According to ML-DFT (r2SCAN), HfPt$_{3}$Zn$_{2}$ [Cmmm] has a first (lowest) plasmon energy of 14 eV. According to ML-r2SCAN+rVV10 shifted to the HSE06 gap, KTlCuCl3 [Cmcm] has a direct absorption edge (α = 10 μm⁻¹) of 4.3 eV.